film of ZnV2O6(10-1) on AlInAs2(100) [zincblende (110)]; ML-r2SCAN+rVV10 (remark: this method failed a lab check); separation work: 0.81 J/m²
film of Sn(100) on AgGaTe2(101); ML-r2SCAN+rVV10 (remark: this method failed a lab check); separation work: 0.56 J/m²